A fitted model's guesses for real and hypothetical materials (not simulated directly)

silicon lanthanum oxynitride glass (La/(Si+La) = 0.05, N/(N+O) = 0.12) | an ML model of a learned potential | density 2.54 g/cm3
Ag2Al2Te3Se [C2] | ML-r2SCAN+rVV10 | isotopically pure average lattice thermal conductivity at 300 K (r2SCAN, BTE) 1.04 W/m·K
bcc Cr, cobalt dissolved at low concentration | ML-r2SCAN meta-GGA | heat of solution with respect to the pure elemental solute 0.55 eV
Mo4Rh2Nb2Ta [C2/m] | ML-r2SCAN meta-GGA | estimated band gap E_g 0.00 eV